# Estimates from a network trained on simulations for possibly hypothetical materials

Within ML-r2SCAN+rVV10 shifted to the HSE06 gap, monoclinic Mg2 Ru1 Se1 Te7 Zn4 (space group Pm) is found to have a static index of refraction (electronic only) of 2.90.
Within ML-DFT-r2SCAN, tetragonal Cu1 Mn1 Ni2 (space group P4/mmm) is found to have an imaginary part of the interband dielectric function at 1.5 eV of 24.8.
Within ML-DFT-r2SCAN, orthorhombic Mg3 W1 Zn4 (space group Pmmm) is found to have an elastic tensor component C66 of 69.2 GPa.
Within ML-DFT-r2SCAN, tetragonal O5 Pb1 Tl6 (space group I4mm) is found to have an infrared intensity sum of 9997 km/mol.
Within ML-DFT-r2SCAN, tetragonal Ir1 Pd1 Ta2 (space group P4/mmm) is found to have a volume dependence of the magnetic moment, ∂ln m/∂ln V of 4.44.
rhombohedral Fe3 Pb2 (space group R-3m) was studied in ML-DFT-r2SCAN, where its imaginary part of the interband dielectric function at 1 eV equals 34.1.
Within ML-r2SCAN+rVV10, trigonal H2 Hg2 Mg2 O5 (space group P-3m1) is found to have an in-plane (ab) electron effective mass of 0.33 m_0.
Within ML-r2SCAN+rVV10, C12H14SO7As2 (space group C2/c) is found to have an electron mass parallel to the c-axis of 3.5 m_0.
monoclinic F7 Sn1 Ti1 Zn1 (space group P21/c) was studied in ML-r2SCAN+U, where its effective hole mass for density of states calculations equals 14.1 m_0.
monoclinic As1 P4 Rb2 S10 Sb1 Se4 (space group C2/c) was studied in ML-r2SCAN+rVV10 shifted to the HSE06 gap, where its direct absorption onset at α = 10 μm⁻¹ equals 2.91 eV.
triclinic F1 O3 Se1 Y1 (space group P-1) was studied in ML-r2SCAN shifted to the HSE06 gap, where its direct absorption onset at α = 10 μm⁻¹ equals 6.18 eV.
Within ML-DFT-r2SCAN, orthorhombic Ba8 Cu7 Sn1 Sr2 (space group Cmmm) is found to have an elastic tensor component C13 of 14 GPa.